{"compound": "C10H13NO2S", "space_group": "P4/mmm, No. 123", "method": "ML-r²SCAN+rVV10", "hole effective mass m_p* [m₀]": 5.7}
{"compound": "amorphous 76.5HfO2·12.3Y2O3·11.1Al2O3", "method": "ML-r²SCAN+rVV10", "remark": "a learned potential made the glass", "mass density [g/cm^3]": 7.77}
{"compound": "interface of GaAs1−xSbx (x = 0.875) with InP, strained to GaSb (001)", "method": "ML-HSE06 + SOC", "remark": "this method failed a lab check", "VBO (GaAs0.125Sb0.875 relative to InP) [eV]": 0.77}
{"compound": "PbSi2O5(10-1)", "space_group": "P21/c, No. 14", "method": "ML-DFT-r2SCAN", "ionization potential (IP) [eV]": 6.52}
{"compound": "ZnW2Ti3", "space_group": "P4/mmm, No. 123", "method": "ML-DFT-r2SCAN", "ω_p [eV]": 4.63}
{"compound": "amorphous 64B2O3·36Al2O3", "method": "ML-r²SCAN+rVV10", "remark": "a learned potential made the glass", "E_form [eV per atom]": -2.75}
{"compound": "Ag2BaS2(0001) covered by Nb2C(100)", "method": "ML-r²SCAN+rVV10", "remark": "this method failed a lab check", "work of separation [J m⁻²]": 2.50}
{"compound": "RbSbTe2", "space_group": "P-1, No. 2", "method": "ML-r²SCAN+rVV10", "modulus of elasticity in shear [GPa]": 7.9}